Estimates for ideal, clean interfaces

{"compound": "CsCl-type HoMg(100)/cubic Mg₂Si(110) interface", "method": "ML-r2SCAN+rVV10", "remark": "this method failed a lab check: work of separation", "work of separation (WoS) [J/m2]": 1.92}